# Learned estimates of DFT results for known or invented materials (not first-principles results)

formula	space group	theory	result
Y3CS	Cmcm, #63	ML-r2SCAN meta-GGA	plasma energy ħω_p 2.28 eV
Y3Mg2ScTi6Zn4	Cmmm, #65	ML-r2SCAN meta-GGA	plasma energy ħω_p 1.67 eV
Zr2Be17Al5W2Au3	R-3m, #166	ML-r2SCAN meta-GGA	plasma energy ħω_p 2.89 eV
Zr2PtZn	Amm2, #38	ML-r2SCAN meta-GGA	plasma energy ħω_p 3.63 eV
Ru2GeB	Cmcm, #63	ML-r2SCAN meta-GGA	plasma energy ħω_p 4.21 eV
SrCoIrB2	I-4m2, #119	ML-r2SCAN meta-GGA	plasma energy ħω_p 2.22 eV
Sc5YTa4	P4/mmm, #123	ML-r2SCAN meta-GGA	plasma energy ħω_p 3.33 eV
CuAu5Zn4	P4/mmm, #123	ML-r2SCAN, from the Fermi surface	average unscreened plasma frequency 8.62 eV
GaMg5Al2	Immm, #71	ML-r2SCAN, from the Fermi surface	average unscreened plasma frequency 6.86 eV
SiPdAs2	Pnma, #62	ML-r2SCAN meta-GGA	plasma energy ħω_p 3.13 eV
Mg2AgAl3	Pmm2, #25	ML-r2SCAN meta-GGA	plasma energy ħω_p 7.64 eV
Y3Cu3P4	R-3m, #166	ML-r2SCAN meta-GGA	plasma energy ħω_p 1.31 eV
KEuPd2F8	I422, #97	ML-r2SCAN meta-GGA	plasma energy ħω_p 0.36 eV
Cu2Ni14AgPd12	P3, #143	ML-r2SCAN meta-GGA	plasma energy ħω_p 4.89 eV
LaFeZn	P-6m2, #187	ML-r2SCAN meta-GGA	plasma energy ħω_p 2.48 eV
ZrTiCSe	P-3m1, #164	ML-r2SCAN meta-GGA	plasma energy ħω_p 2.54 eV
Ni3Cu2Al	P-3m1, #164	ML-r2SCAN meta-GGA	plasma energy ħω_p 5.10 eV
SrNd3Al4Au4	Pnma, #62	ML-r2SCAN meta-GGA	plasma energy ħω_p 2.44 eV
La2Ga2Zn15	R-3m, #166	ML-r2SCAN meta-GGA	plasma energy ħω_p 4.00 eV
Dy2RuB6	Pbam, #55	ML-r2SCAN meta-GGA	plasma energy ħω_p 1.55 eV
La8Cu8As8P7O	Imm2, #44	ML-r2SCAN meta-GGA	plasma energy ħω_p 2.64 eV
Fe5Ga2B2	Cmmm, #65	ML-r2SCAN meta-GGA	plasma energy ħω_p 3.03 eV
CrPd7Si4	P-62m, #189	ML-r2SCAN meta-GGA	plasma energy ħω_p 2.91 eV
Fe6AlSn	P-31m, #162	ML-r2SCAN meta-GGA	plasma energy ħω_p 5.21 eV
CaLaCu	I4mm, #107	ML-r2SCAN meta-GGA	plasma energy ħω_p 3.42 eV
Ca4Ru	Cmmm	ML-r2SCAN+rVV10	plasma energy ħω_p 2.85 eV
SrCa2NiP5Ru12	P1, #1	ML-r2SCAN meta-GGA	plasma energy ħω_p 2.16 eV
Sc2Mn3Si	Pm, #6	ML-r2SCAN meta-GGA	plasma energy ħω_p 1.61 eV
Ta3MoMn2	P4/mmm, #123	ML-r2SCAN meta-GGA	plasma energy ħω_p 4.94 eV
Mg15Si4Ni5Pd9	P4/mmm	ML-r2SCAN meta-GGA	plasma energy ħω_p 4.85 eV
Nb5Ge3C	P63/mcm, #193	ML-r2SCAN meta-GGA	plasma energy ħω_p 3.15 eV
Pd4CuZn3	P4/mmm, #123	ML-r2SCAN meta-GGA	plasma energy ħω_p 6.12 eV